Surrogate-model predictions for possibly hypothetical materials (not first-principles results)

## Al₈NAs₇ (F4̄3m), interstitial aluminum (Alᵢ) diffusion, ion charge: 3, path: the easiest
ML-HSE06 on a learned potential's paths results
migration energy barrier: 1.3 eV

## SrYb₂Si₂O₇F₂ (P1̄), V_{F} defect
ML-DD-RSH-CAM results
remark: further charges may be stable
acceptor ionization energy (0/1-): 6.7 eV

## K₄MnV₄ZnO₁₄ (P4̄2₁m)
ML-r2SCAN, quasi-harmonic to first order results
α_V/3 at 300 K (r2SCAN): 15 10⁻⁶/K

## potassium lithium uranium selenide K₂LiUSe₄ (P2/m)
ML-r2SCAN and r2SCAN+rVV10 results
ε(0): 13

## largely disordered Y₃Tl–HfO₂ interface
ML-DFT-r2SCAN results
remark: a learned potential made the glass; this method failed a lab check
effective work function: 3.3 eV

## amorphous ZrSiBN (atomic ratio Zr:Si:B:N = 31:21:19:29, mass density 2.388 g cm⁻³)
ML-DFT-r2SCAN results
remark: a learned potential made the glass
total dielectric constant (electronic + ionic): 18

## Sr9Mn12Fe4O30 (C2/m)
ML-r2SCAN+U results
shear modulus G: 68 GPa

## amorphous Se90Al10 oxide
ML-r2SCAN+rVV10 results
remark: a learned potential made the glass
elastic modulus: 38 GPa

## amorphous P53Zn22Cu20Ga5 oxide
ML-r2SCAN+rVV10 results
remark: a learned potential made the glass
elastic modulus: 60 GPa

## vanadium tungsten rhenium boride VWReB₆ (R3̄m), (0001) facet
ML-DFT-r2SCAN results
WF: 4.7 eV

## ML MoSSe (Se side down) supported on Hf(0001)
ML-r2SCAN+rVV10 with HSE06 band edges results
remark: this method failed a lab check
Schottky barrier height for electrons: 0.8 eV

## B₂PTe₁₀ (P2₁2₁2), V_{Te}× defect, Te-rich regime
ML-r2SCAN+rVV10 results
E_form: 0.6 eV

## titanium copper germanide TiCuGe₂ (P4/nmm), V_{Cu}× defect, Cu-rich regime
ML-DFT-r2SCAN results
E_form: 0.8 eV

## magnesium iron fluoride MgFeF₅ (Immm)
ML-DFT-r2SCAN results
average electron effective mass: 29 m_e

## tetragonal CuAl₂(101) with a cubic YMg(110) overlayer
ML-r2SCAN+rVV10 results
remark: this method failed a lab check
work per unit area to separate the interface into two free surfaces: 2.5 J m⁻²

## amorphous Si–B–Al–Ba–O (15.2 at.% Si, 11 at.% B, 6.5 at.% Al, 5.3 at.% Ba and 62 at.% O)
ML-DFT-r2SCAN results
remark: a learned potential made the glass
total dielectric constant (electronic + ionic): 6.0

## AlAs(110)–Au₃Cu interface
ML-DFT-r2SCAN results
interfacial energy: 0.6 J m⁻²

## Hf4Ti6Ga3Bi2 (P63/mmc)
ML-DFT-r2SCAN results
shear modulus G: 66 GPa

## CaIr₂GeSb (P4/nmm)
ML-DFT-r2SCAN results
bulk modulus B: 137 GPa

## Pt₄IrMo₅ intermetallic (P4/mmm)
ML-DFT-r2SCAN results
estimated band gap: 0.0 eV

## Cu₆GeWS₈(112̄0) surface (P6₃mc)
ML-DFT-r2SCAN results
E_vac − E_VBM: 5.1 eV

## silver tantalate (AgTaO₃) (R3̄c), W_{Ta} defect
ML-DFT-HSE06 results
remark: further charges may be stable
acceptor ionization energy (0/1-): 3.1 eV

## AgMg₇Zn₂₃BS₃₂ (Cm)
ML-HSEsol results
estimated band gap: 2.9 eV

## amorphous Ba–Na–B–O (35.7 at.% Ba, 11.4 at.% Na, 4.7 at.% B and 48.3 at.% O)
ML-r2SCAN+rVV10 results
remark: a learned potential made the glass
material density: 5.0 g cm⁻³

## Sc₂TeS(112̄0) surface (P6₃/mmc)
ML-RPBE results
adsorption energy of atomic nitrogen at the GGA-RPBE level: -1.0 eV

## bilayer Ta₂PtS₆
ML-r2SCAN+rVV10 results
remark: this method failed a lab check
energy per unit area required to separate the layers: 0.34 J m⁻²

## Yb3YAl4Sn3Au (Pmma)
ML-DFT-r2SCAN results
shear modulus G: 46 GPa

## CaSn₄(AsO₄)₆ (R3̄), 300 K
ML-DFT-r2SCAN results
k_L (no isotope scattering): 1.7 W/m·K

## Au2Pb on In2AsP(110)
ML-r2SCAN with HSE06 band edges results
remark: this method failed a lab check
Schottky barrier height for electrons: 0.1 eV

## antifluorite Na₂Te(111) on top of cubic PbSe(100)
ML-r2SCAN+rVV10 with HSE06 band edges results
E_v(film) - E_v(substrate): -0.8 eV

## Sn solute in Au at 900 K
ML-DFT-r2SCAN results
Gibbs free energy of grain boundary segregation: -0.3 eV

## beryllium scandium sulfide BeSc₂S₄ (P4̄m2)
ML-DFT-r2SCAN results
average electron effective mass: 0.4 m_e